Surrogate-model predictions

At the ML-predicted HSE06 level, diffusion of interstitial cobalt in Si (elemental silicon) (space group Fd-3m) (diamond-cubic, q = -1) shows a migration barrier of 0.35 eV.

According to ML-HSE06, Fe on In's site next to a vacancy of In in bixbyite In2O3 (space group Ia-3) has an association energy ((Fe_In–V_In)[+] from Fe_In[0] + V_In[+], energy cost of separating the pair) of 0.44 eV.

According to ML-predicted HSE06, the Zn_Ga–C_i center in wurtzite gallium mononitride (space group P63mc) has an association energy (p-type limit, EF = Ev, energy cost of separating the pair) of 1.48 eV.

According to ML-HSE06, As on O's site next to Te on O's site in beta-Ga2O3 (space group C2/m) (remark: shallow levels aren't counted) has a transition level ε(+/0) measured from the VBM of 2.68 eV.

At the estimated HSE06 level, the Na_Ge–Zr_Ge center in rutile germanium oxide (space group P42/mnm) shows an association energy ((Na_Ge–Zr_Ge)[0] from Na_Ge[0] + Zr_Ge[0], energy cost of separating the pair) of 0.35 eV.

At the estimated HSE06 level, Sr migration by the interstitial mechanism in CdTe (space group F-43m) (zinc-blende, charge +2) shows a migration barrier of 1.06 eV.

According to surrogate HSE06, the C_Si–Cd_Si center in 4H-carborundum (space group P63mc) has an association energy ((C_Si–Cd_Si)[+] from C_Si[0] + Cd_Si[+], energy cost of separating the pair) of 0.59 eV.

According to surrogate HSE06, the Sn_Zr–Li_i center in zircon-type ZrSiO4 has an association energy ((Sn_Zr–Li_i)[+] from Sn_Zr[0] + Li_i[+], energy cost of separating the pair) of 0.15 eV.